compound; symmetry; case; theory; result
Pr6Ti2ZnCN3; R3m; (11-20) surface; an ML model of the study of adsorption in HSE06+D4 (starting from r2SCAN's structures); adsorption energy of H by HSE06+D4 -1.20 eV
Mg4Co7Sb6; Im-3m; (310) surface; ML-RPBE; adsorption energy of OH by RPBE -0.94 eV
In4Se4SO; R-3m; (0001) surface; an ML model of the study of adsorption in HSE06 (starting from r2SCAN+rVV10's structures); adsorption energy of CO by HSE06 -0.08 eV
PdAs (011) surface; No. 62; -; ML-RPBE; adsorption energy of H by RPBE 0.12 eV